Machine-learning estimates, not calculations

ML-HSE06 run on monoclinic HfO2, Cd substituting for Hf paired with N in place of one O atom finished: fixed-charge binding energy for Cd_Hf(-2) + N_O(-1) → Cd_Hf–N_O(-3) = -0.54 eV
surrogate HSE06 run on 4H-SiC, Al_Si substitutional defect as a nearest neighbour of Cd substituting for Si finished: binding energy, neutral complex from neutral partners = 0.45 eV